Surrogate-model predictions

crystal & theory & remark & W_sep [J m⁻²] \\
\hline
Pnnm CuSe2(010) on top of Im-3m Mo(100) & ML-estimated r²SCAN+rVV10 & - & 3.95 \\
Fm-3m ThP(100) on P6/mmm YSi2(11-20) & ML-estimated r²SCAN+rVV10 & - & 1.36 \\
P6/mmm La10Si8O3(10-10) on top of Pm-3m RuAl(110) & ML-estimated r²SCAN+rVV10 & - & 3 \\
Fm-3m Pb(100) on Fm-3m Na2Se(110) & ML-estimated r²SCAN+rVV10 & this method failed a lab check: work of separation & 0.44 \\
interface between Pt(111) and β-gallia-type Al2O3(100) & ML-estimated r²SCAN+rVV10 & this method failed a lab check: a work of adhesion's change between two substrates & 0.67 \\
Fm-3m CaF2(110) on top of I4/mmm Rb2HgO2(110) & ML-estimated r²SCAN+rVV10 & - & 0.66 \\
Fm-3m Mg2Si(110) on top of F-43m TaRuSb(100) & ML-estimated r²SCAN+rVV10 & - & 1.8 \\
Fm-3m TbTe(100) on I4/mcm Ir3Si(001) & ML-estimated r²SCAN+rVV10 & - & 2.88 \\
P-6m2 WC(10-10) on Pnma PdSi(111) & ML-estimated r²SCAN+rVV10 & - & 3.07 \\
Pm-3m HfRu(100) on Pm-3m MgAu(110) & ML-estimated r²SCAN+rVV10 & - & 3.14 \\
P63/mmc WB2(0001) on top of P63/mmc NbSe2(0001) & ML-estimated r²SCAN+rVV10 & - & 2.53 \\
P4/mmm FePt(100) on top of P63/mmc AuSn(0001) & ML-estimated r²SCAN+rVV10 & - & 3.26 \\
interface between Ni(001) and B-terminated MgB2(0001) & ML-estimated r²SCAN+rVV10 & this method has passed no lab check, and failed one on pairs that react & 5.28 \\
P63/mcm Zr5Si3(10-10) on top of Pna21 BiInO3(100) & ML-estimated r²SCAN+rVV10 & this method failed a lab check: work of separation & 3.79 \\
Pnnm CrB4(001) on top of Im-3m Fe(110) & ML-estimated r²SCAN+rVV10 & - & 4.87 \\
I-42d SiO2(110) on top of P4/nmm Ba2OTe(001) & ML-estimated r²SCAN+rVV10 & - & 1.57 \\
I4/mcm Ta5Si3(101) on top of P21/c MoO2(010) & ML-estimated r²SCAN+rVV10 & - & 2.66 \\
P-3m1 Ni2In3(01-11) on top of P4/mbm Nb3B2(100) & ML-estimated r²SCAN+rVV10 & - & 3.59 \\
interface between K(110) and HfN(001) & ML-estimated r²SCAN+rVV10 & this method has passed no lab check, and failed one on pairs that react & 0.57 \\
Pm-3m MgPd(111) on top of Pm-3m AuZn(111) & ML-estimated r²SCAN+rVV10 & - & 3.35 \\
Pm-3m Ni3Ge(110) on top of Fm-3m MgSe(100) & ML-estimated r²SCAN+rVV10 & this method failed a lab check: work of separation & 1.73 \\
Fm-3m ScSb(100) on top of Pm-3m BaSnO3(100) & ML-estimated r²SCAN+rVV10 & this method failed a lab check: work of separation & 1.61 \\
interface between TiN(001) and CaZrO3(001) & ML-estimated r²SCAN+rVV10 & this method failed a lab check: a work of adhesion's change between two substrates & 1.25 \\
P42/nmc ZrO2(100) on top of F-43m TiPtGe(110) & ML-estimated r²SCAN+rVV10 & - & 2.07 \\
P63/mmc Ti3SiC2(0001) on top of Pm-3m LaB6(111) & ML-estimated r²SCAN+rVV10 & - & 3.9 \\
Na(110) on NaTaO3(120) (orthorhombic perovskite structure) & ML-estimated r²SCAN+rVV10 & this method failed a lab check: a work of adhesion's change between two substrates & 0.71 \\
P6/mmm YSi2(11-20) on top of Pmmn RuB2(100) & ML-estimated r²SCAN+rVV10 & - & 2.42 \\
Pm-3m Ti3AlC(100) on Im-3m V(100) & ML-estimated r²SCAN+rVV10 & - & 4.97 \\
Imm2 Cu2GeTe3(010) on top of Pm-3m HoRh(110) & ML-estimated r²SCAN+rVV10 & - & 1.81 \\
I4/mmm In(110) on top of C2/m As2Te3(100) & ML-estimated r²SCAN+rVV10 & this method failed a lab check: work of separation & 0.46 \\
Pm-3n V3Ge(100) on top of P42/mnm MoO2(100) & ML-estimated r²SCAN+rVV10 & - & 3.19 \\
R-3c Al2O3(0001) on top of R-3m RbHoSe2(10-14) & ML-estimated r²SCAN+rVV10 & - & 1.19 \\